Machine-learning estimates, not calculations

monoclinic ZrO2 (P21/c), Be–Sc defect pair (Be_Zr–Sc_Zr); surrogate HSE06; E_bind for neutral defects (energy released on pairing): 1.08 eV
polar orthorhombic HfO2 (Pca21), N–Mn defect pair (N_O–Mn_i); ML-estimated HSE06; E_bind for N_O¹⁻ + Mn_i³⁻ ⇌ (N_O-Mn_i)⁴⁻ (energy released on pairing): -0.15 eV